Estimates, from a fitted model

Columns: ML-estimated forbidden gap [eV]; ML-estimated thermal conductivity [W/mK]
Ba3La3(Sr3O7)2 is 4.75, 1.2
K0.3Rb0.7F is 10.08, 1.7
BaTlSbSe3 is 1.52, 0.51
Cd3AgAs2Cl3 is 1.85, 0.71
BaTiS2.88O0.12 is 0.39, 0.41
Ti0.965P0.066As0.002O1.967 is 3.24, 4.2
K0.11Ti0.0075H0.1425MnO2.05 is 1.29, 3.5
germanium carbide is 2.58, 536
GeSe1.5S0.5 is 2.30, 2.3
Cu2Zn0.6Cd0.4SnS4 is 1.41, 2.9
GaBi2S4Cl is 1.58, 0.76
PRhO is 1.85, 17
Ba5.3Sr0.7SeS5 is 3.45, 2.1
Rb0.4Na0.6SbWO6 is 3.41, 2.4
Er1.26Nd0.74Mn2O7 (#227) is 1.78, 2.8
Al(TeO3)F is 4.66, 2.4
BaNd2NiTe5 is 0.45, 0.69
HgCu2SiSe4 is 1.26, 1.0
Rb0.94Cs0.06TaH2O2 is 4.09, 1.3
Cd0.96Zn0.04As2 is 1.00, 1.9
Te2AgIn2B is 0.92, 0.9
SrHf0.3Te0.7Se3 is 1.26, 0.50
Rb2Sn0.91In0.06I5.94 is 1.28, 0.41
La(ISe)3 is 1.85, 0.62